These calculated values have been blurred a little, so none is exact.

The value we adopt for the approximate r2SCAN+rVV10 with HSE06 band edges electron barrier from HgCdTe2 into MgTa2O6 of a MgTa2O6 (100)/HgCdTe2 (001) [zincblende (100)] heterostructure is about 0.74 eV.
In approximate r2SCAN+rVV10 with HSE06 band edges, the electron barrier from KAs into RbH associated with a RbH (100)/KAs (001) heterostructure is 0.77 eV.
Q: What is the approximate r2SCAN+rVV10 with HSE06 band edges electron barrier from CaCO3 into Ba4As2O for a Ba4As2O (001)/CaCO3 (10-14) heterostructure? A: -2.33 eV.
The approximate r2SCAN+rVV10 with HSE06 band edges number for the electron barrier from SrGd2O4 into AlF3 of an AlF3 (11-20)/SrGd2O4 (001) heterostructure (remark: 4f levels left out) is about 1.04 eV.
Entry for a NiTiO3 (0001)/InF3 (0001) heterostructure: approximate r2SCAN+rVV10 with HSE06 band edges electron barrier from InF3 into NiTiO3 = about 1.6 eV.
Here the electron barrier from KPrTe2 into RuGa2 for a RuGa2 (001)/KPrTe2 (0001) heterostructure (remark: 4f levels left out) is given by approximate r2SCAN+rVV10 with HSE06 band edges as -1.33 eV.
